| Crystal | Symmetry | Method | Remark | Result |
|---|---|---|---|---|
| CoZnS2 | P-4m2 | ML-r²SCAN+U+rVV10 and HSE06 | - | frequency of the strongest IR mode 294 cm-1 |
| As2 Cs4 Se5 | Cm | ML-r²SCAN+rVV10 shifted to the HSE06 gap | - | optical birefringence at 589 nm 0.28 |
| Na(110)/N-terminated ε-Fe2N-type Ta2N(0001) | - | ML-r²SCAN+rVV10 | - | equilibrium interfacial distance d0 1.76 Å |
| Ag9 Ni3 Sr1 | C2/m | ML-r2SCAN | - | product of bulk resistivity and mean free path (ρ0λ) along the optimal axis 13.9 ×10⁻¹⁶ Ω m² |
| F6 Li1 Nb1(010) surface | P-1 | ML-r²SCAN+U+rVV10 | - | isotropic part of the surface stress tensor (positive for tension) 0.10 N/m |
| monoclinic MgWO4(110)/cubic Cu3NbS4(100) | - | ML-r²SCAN+rVV10 | - | closest atomic contact across the interface 1.97 Å |
| Ag2 Mg4 Rh1 | R-3m | ML-r2SCAN | - | interband ε2 at 2 eV 15.9 |
| Ir1 La3 Pd1 | C2/m | ML-r2SCAN | - | reflectivity (633 nm) 48.6 % |
| amorphous yttrium lanthanum oxide (Y0.66La0.34O1.5) | - | ML-r²SCAN with HSE06's shift | a learned potential made the glass; this method failed a lab check | refractive index at 633 nm 2.016 |
| Au1 La1 S3 Sr1 | Pnma | ML-r2SCAN | - | vibrational free energy F_vib at T = 50 K 27.0 meV atom⁻¹ |
| Hf3 Mg1 Rh4 | C2/m | ML-r2SCAN | - | interband ε2 at 1 eV 24.9 |
| AgAl3Sb2Te2 | P-1 | ML-r²SCAN+rVV10 | - | transverse speed of sound 2.10 km s⁻¹ |